compound; space group; system; functional; remark; result
P63cm YInO3(11-20) on C2/c CaGa4O7(110); -; -; ML-r²SCAN+rVV10; this method failed a lab check; ideal work of separation 2.02 J m-2
Ca5Ge3/GaN(000-1) Schottky junction; -; -; ML-DFT-r2SCAN; -; γ_int 1.05 J m-2
Y3IrGe2; P-31m; -; ML-DFT-r2SCAN; -; E_f -0.90 eV/atom
Mn2Pd5Si; Cmmm; -; ML-DFT-r2SCAN; -; predicted energy gap 0.00 eV
scandium monoantimonide (ScSb); Fm-3m; (331) facet; an ML model of the study of adsorption in HSE06 (starting from r²SCAN's structures); -; S adsorption energy (HSE06) -1.07 eV
Ni4Sn3Te5; P-62m; -; ML-DFT-r2SCAN; -; shear modulus 36.4 GPa
amorphous 65.1ZrO2–18.3Y2O3–16.6GeO2 (mol%); -; -; ML-r²SCAN+rVV10; a learned potential made the glass; formation energy E_f -3.47 eV/atom
I-42d CuInSe2(110) on Fm-3m CaF2(110); -; -; ML-r²SCAN+rVV10; this method failed a lab check; ideal work of separation 0.60 J m-2